amorphous Si0.7Nb0.3O2.15 on InAlAs2 by ML-r2SCAN with hybrid band edges (remark: a learned potential made the glass; this method failed a lab check) → conduction band offset (Si0.7Nb0.3O2.15 relative to InAlAs2) 1.34 eV
film of amorphous Al0.7Si0.3O1.2N0.3 on Ge by ML-r2SCAN with hybrid band edges (remark: a learned potential made the glass; this method failed a lab check) → conduction band offset (Al0.7Si0.3O1.2N0.3 relative to Ge) 2.99 eV
film of amorphous Ta0.9Al0.1O2.4 on monolayer WS2 by ML-r2SCAN with hybrid band edges (remark: a learned potential made the glass; this method failed a lab check) → conduction band offset (Ta0.9Al0.1O2.4 relative to WS2) 0.70 eV
film of amorphous Y2O3 on 3C-SiC by ML-r2SCAN with hybrid band edges (remark: a learned potential made the glass; this method failed a lab check) → conduction band offset (Y2O3 relative to 3C-SiC) 2.61 eV
film of amorphous Ta0.6Ga0.4O2.1 on 4H-SiC by ML-r2SCAN with hybrid band edges (remark: a learned potential made the glass; this method failed a lab check) → conduction band offset (Ta0.6Ga0.4O2.1 relative to 4H-SiC) 0.49 eV
film of amorphous Al0.7Dy0.3O1.5 on 4H-SiC by ML-r2SCAN with hybrid band edges (remark: a learned potential made the glass; this method failed a lab check; 4f levels left out) → conduction band offset (Al0.7Dy0.3O1.5 relative to 4H-SiC) 0.83 eV
film of amorphous Hf0.7Ge0.3O1.45N0.36 on monolayer MoS2 by ML-r2SCAN with hybrid band edges (remark: a learned potential made the glass; this method failed a lab check) → conduction band offset (Hf0.7Ge0.3O1.45N0.36 relative to MoS2) 1.76 eV
film of amorphous Hf2Tb2O7 on 4H-SiC by ML-r2SCAN with hybrid band edges (remark: a learned potential made the glass; this method failed a lab check; 4f levels left out) → conduction band offset (Hf2Tb2O7 relative to 4H-SiC) 0.43 eV
film of amorphous La0.5Si0.5O1.07N0.46 on monolayer WS2 by ML-r2SCAN with hybrid band edges (remark: a learned potential made the glass; this method failed a lab check) → conduction band offset (La0.5Si0.5O1.07N0.46 relative to WS2) 2.64 eV
amorphous Hf0.9Zr0.1O1.71N0.19 on InGaAs2 by ML-r2SCAN with hybrid band edges (remark: a learned potential made the glass; this method failed a lab check) → conduction band offset (Hf0.9Zr0.1O1.71N0.19 relative to InGaAs2) 2.56 eV
film of amorphous TaO1.82N0.45 on InGaSb2 by ML-r2SCAN with hybrid band edges (remark: a learned potential made the glass; this method failed a lab check) → conduction band offset (Ta1O1.82N0.45 relative to InGaSb2) 1.69 eV
film of amorphous AlNdO3 on SiGe3 by ML-r2SCAN with hybrid band edges (remark: a learned potential made the glass; this method failed a lab check; 4f levels left out) → conduction band offset (AlNdO3 relative to SiGe3) 2.59 eV
film of amorphous Hf0.9Sc0.1O1.95 on monolayer MoTe2 by ML-r2SCAN with hybrid band edges (remark: a learned potential made the glass; this method failed a lab check) → conduction band offset (Hf0.9Sc0.1O1.95 relative to MoTe2) 1.81 eV
film of amorphous Ge0.8Be0.2O1.8 on GaN by ML-r2SCAN with hybrid band edges (remark: a learned potential made the glass; this method failed a lab check) → conduction band offset (Ge0.8Be0.2O1.8 relative to GaN) 1.20 eV
film of amorphous Mg0.6Hf0.4O1.4 on Si by ML-r2SCAN with hybrid band edges, after melting in r2SCAN (remark: this method failed a lab check) → conduction band offset (Mg0.6Hf0.4O1.4 relative to Si) 1.61 eV
film of amorphous Al0.8Dy0.2O1.5 on 4H-SiC by ML-r2SCAN with hybrid band edges (remark: a learned potential made the glass; this method failed a lab check; 4f levels left out) → conduction band offset (Al0.8Dy0.2O1.5 relative to 4H-SiC) 0.91 eV
film of amorphous ScO1.09N0.27 on monolayer WSe2 by ML-r2SCAN with hybrid band edges (remark: a learned potential made the glass; this method failed a lab check) → conduction band offset (Sc1O1.09N0.27 relative to WSe2) 1.93 eV
amorphous Y0.8Al0.2O1.5 on InGaAs2 by ML-r2SCAN with hybrid band edges (remark: a learned potential made the glass; this method failed a lab check) → conduction band offset (Y0.8Al0.2O1.5 relative to InGaAs2) 2.76 eV
film of amorphous Al0.7N0.3O1.8 on 4H-SiC by ML-r2SCAN with hybrid band edges (remark: a learned potential made the glass; this method failed a lab check) → conduction band offset (Al0.7N0.3O1.8 relative to 4H-SiC) 1.08 eV
film of amorphous SixSn1−xO2 (x = 0.9) on InGaAs2 by ML-r2SCAN with hybrid band edges (remark: a learned potential made the glass; this method failed a lab check) → conduction band offset (Si0.9Sn0.1O2 relative to InGaAs2) 3.44 eV
film of amorphous Hf0.8Al0.2N1.27 on Si by ML-r2SCAN with hybrid band edges (remark: a learned potential made the glass; this method failed a lab check) → conduction band offset (Hf0.8Al0.2N1.27 relative to Si) 0.51 eV
amorphous Ti2Y2O7 on monolayer MoSe2 by ML-r2SCAN with hybrid band edges (remark: a learned potential made the glass; this method failed a lab check) → conduction band offset (Ti2Y2O7 relative to MoSe2) 1.64 eV
amorphous Zr0.8Tm0.2O1.9 on GaN by ML-r2SCAN with hybrid band edges (remark: a learned potential made the glass; this method failed a lab check; 4f levels left out) → conduction band offset (Zr0.8Tm0.2O1.9 relative to GaN) 1.37 eV
film of amorphous Pr0.7Si0.3O1.65 on monolayer WS2 by ML-r2SCAN with hybrid band edges (remark: a learned potential made the glass; this method failed a lab check; 4f levels left out) → conduction band offset (Pr0.7Si0.3O1.65 relative to WS2) 3.21 eV